Properties predicted by machine learning for known or invented materials.

Calculations on Pnma Ca2Si (100)/Pmc21 AlGaN2 (010) [wurtzite (10-10)] with ML-r2SCAN+rVV10 yield a closest atomic contact across the interface of 2.29 Å.

Calculations on P-4m2 AlGaAs2(112) [zincblende (110)] on Fm-3m CsF(100) with ML-r2SCAN+rVV10 yield a closest atomic contact across the interface of 2.33 Å.

With ML-r2SCAN+rVV10, we obtain for P21/m ZrS3(001) on Fm-3m YSe(100) a closest atomic contact across the interface of 2.61 Å.

Calculations on F-43m NbRuSb (110)/F-43m NbFeSb (100) with ML-r2SCAN+rVV10 yield a closest atomic contact across the interface of 2.47 Å.

Calculations on Pm-3m LaB6 (111)/I-42d CuGaSe2 (101) with ML-r2SCAN+rVV10 yield a closest atomic contact across the interface of 2.07 Å.

Calculations on Fm-3m TaN(100) on Fm-3m Co2MnAl(110) with ML-r2SCAN+rVV10 yield a closest atomic contact across the interface of 2.10 Å.

Calculations on I4/mcm Nb5Si3(100) on Pm-3m KMnF3(100) with ML-r2SCAN+rVV10 yield a closest atomic contact across the interface of 2.14 Å.

With ML-r2SCAN+rVV10, we obtain for P-3m1 ZrS2(0001) on R-3 ScCl3(0001) a closest atomic contact across the interface of 3.58 Å.

Calculations on Fm-3m YN (100)/Pnma YO2H (100) with ML-r2SCAN+rVV10 yield a closest atomic contact across the interface of 2.20 Å.

Calculations on P63mc InN (10-10)/Fm-3m Fe3Si (110) with ML-r2SCAN+rVV10 yield a closest atomic contact across the interface of 1.89 Å.

Calculations on Fm-3m SrS (100)/Ia-3 La2O3 (110) with ML-r2SCAN+rVV10 yield a closest atomic contact across the interface of 2.46 Å.

Calculations on P4/nmm SmSF (001)/R-3m CaCN2 (01-12) with ML-r2SCAN+rVV10 yield a closest atomic contact across the interface of 2.48 Å.